Estimates, from a fitted model

Columns: ML-estimated static dielectric constant; ML-estimated band gap [eV]
Ti₂Co₂O₇ = 21.4 1.64
Y3TaS7 = 20.4 1.63
EuFe₂O₄ = 20.1 1.04
Fe₃SO₆ = 8.8 2.99
LaVTeO₆ = 14.3 3.35
LiPrSiO₄ = 12.7 6.68
Ba₂Eu₀.₃₃Dy₀.₆₇NbCe₀.₀₁₈O₆.₀₄ = 39.9 3.24
InPrS₃ = 21.3 1.59
Bi2MnCoO6 = 28.8 1.29
ScTiNbO₆ (Pnma) = 41.2 3.51
AgBiSWO8 = 27.4 3.04
BiPb₂PO₆ = 33.3 3.14
K2SmMg3F11 = 6.9 10.16
MnRu2O6 = 18.1 0.39
Ba₅PC₅ = 15.5 1.59
NaNdNb2O7 = 43.7 3.64